Estimated by a model fitted to DFT

When I4/m Ti5Te4(110)/P4mm BaTiO3(210) is calculated with ML-estimated r²SCAN+rVV10 (remark: this method failed a lab check: work of separation), the work of separation is 1.23 J/m².
We ran ML-estimated r²SCAN+rVV10 on P-3m1 CaCd2P2(10-11) on R-3c Al2O3(11-23) and found that its work of separation is 1.28 J/m².
When Pca21 ZrO2(100)/Fm-3m Xe(111) is calculated with ML-estimated r²SCAN+rVV10, the work of separation is 0.22 J/m².
We ran ML-estimated r²SCAN+rVV10 on R-3 CrBr3(0001)/I-4 InPS4(100) and found that its work of separation is 0.17 J/m².
We ran ML-estimated r²SCAN+rVV10 on P63/mmc Hf(0001)/P6/mmm NdGa2(0001) and found that its work of separation is 3.28 J/m².
When Fm-3m Ca(110) on Fm-3m HfC(100) is calculated with ML-estimated r²SCAN+rVV10, the work of separation is 1.34 J/m².
We ran ML-estimated r²SCAN+rVV10 on P-31c Ti3O(0001) on Pnma SrCaGe(100) (remark: this method failed a lab check: work of separation) and found that its work of separation is 1.42 J/m².
When F-43m GaAs(100) on I-42d MgSiAs2(001) is calculated with ML-estimated r²SCAN+rVV10, the work of separation is 1.89 J/m².
We ran ML-estimated r²SCAN+rVV10 on Pnma Ru2Si(001)/Fm-3m NbC(100) and found that its work of separation is 2.97 J/m².
We ran ML-estimated r²SCAN+rVV10 on P63/mcm Ti5Si3(10-10)/I-42m Cu2ZnSiTe4(110) (remark: this method failed a lab check: work of separation) and found that its work of separation is 2.4 J/m².
When P6/mmm LaZn5(0001)/Pbcm PbO(100) is calculated with ML-estimated r²SCAN+rVV10 (remark: this method failed a lab check: work of separation), the work of separation is 0.57 J/m².
When a Pt(001)/AlN(11−20) (wurtzite type) stack is calculated with ML-estimated r²SCAN+rVV10 (remark: this method failed its lab check), the work of separation is 2.77 J/m².
We ran ML-estimated r²SCAN+rVV10 on a Ta(110)/Li3PO4(010) (lithiophosphate type) stack (remark: this method failed a lab check: a work of adhesion's change between two substrates) and found that its work of separation is 0.77 J/m².
When Pm-3m TbHg(100)/I41/amd TiO2(112) is calculated with ML-estimated r²SCAN+rVV10 (remark: this method failed a lab check: work of separation), the work of separation is 2.73 J/m².
We ran ML-estimated r²SCAN+rVV10 on Fm-3m ThSe(100)/R-3m RbSmS2(0001) (remark: this method failed a lab check: work of separation) and found that its work of separation is 0.17 J/m².
When Fd-3m LaPt2(110)/Pnma LaRhO3(001) is calculated with ML-estimated r²SCAN+rVV10 (remark: this method failed a lab check: work of separation), the work of separation is 2.92 J/m².